Estimates for ideal, clean interfaces

AlB2(10-12) [P6/mmm]/Cu2CdSiTe4(110) [I-42m] stack; ML-estimated r2SCAN+rVV10 (remark: this method failed a lab check: work of separation); work of separation 1.08 J/m²
RuAl(111) [Pm-3m]/Al(111) [Fm-3m] stack; ML-estimated r2SCAN+rVV10; work of separation 5.22 J/m²
TiN(100) [Fm-3m]/Ag3PO4(100) [P-43n] stack; ML-estimated r2SCAN+rVV10 (remark: this method failed a lab check: work of separation); work of separation 1.78 J/m²
As(0001) [R-3m]/Mo(111) [Im-3m] stack; ML-estimated r2SCAN+rVV10; work of separation 2.87 J/m²
Y4C5(110) [Pbam]/YOF(0001) [R-3m] stack; ML-estimated r2SCAN+rVV10 (remark: this method failed a lab check: work of separation); work of separation 1.17 J/m²
Ti3AlN(110) [Pm-3m]/LaSeF(10-14) [P6_3/mmc] stack; ML-estimated r2SCAN+rVV10 (remark: this method failed a lab check: work of separation); work of separation 2.2 J/m²
InGaSb2(100) [P-4m2] [zincblende (110)]/HfPdSn(100) [F-43m] stack; ML-estimated r2SCAN+rVV10; work of separation 1.56 J/m²
Nb2C(100) [Pnma]/MoTe2(001) [P2_1/m] stack; ML-estimated r2SCAN+rVV10; work of separation 1.77 J/m²
Al(001) in contact with NbN(110); ML-estimated r2SCAN+rVV10 (remark: this method has passed no lab check, and failed one on pairs that react); work of separation 2.93 J/m²
Ibam Na3AgO2(001) on Fd-3m Si(100); ML-estimated r2SCAN+rVV10; work of separation 1.59 J/m²
Fm-3m NdTe(100) on Pnma TiSi(210); ML-estimated r2SCAN+rVV10; work of separation 1.3 J/m²
BiTi8O7(010) [Cmmm]/Sn(100) [I4_1/amd] stack; ML-estimated r2SCAN+rVV10; work of separation 1.12 J/m²